compound & symmetry & method & result \\
\hline
monoclinic BiCaSc4 & C2/c & ML-DFT (r2SCAN) & v_F,rms 1.83 ×10⁵ m/s \\
trigonal YSi2 (yttrium disilicide) & P-3m1 & ML-DFT (r2SCAN) & stiffness matrix element C44 43.1 GPa \\
monoclinic Hf15Sc5P20Pd8 & C2/m & ML-DFT (r2SCAN) & wavelength of the reflectance dip 525 nm \\
tetragonal Ti2PdRh & P4/mmm & ML-DFT (r2SCAN) & v_F,rms 3.75 ×10⁵ m/s \\